# Values estimated by a neural network for real and hypothetical materials (not first-principles results)

Crystal & Space group & Method & Result \\
\hline
hexagonal N$_{5}$Sr$_{3}$ & P6$_{3}$/mcm & ML-r2SCAN+rVV10 & atomic volume 17 Å3/atom \\
Li5AlO4 & P2/m & ML-HSE06 hybrid DFT & estimated E$_{g}$ (direct) 6.7 eV \\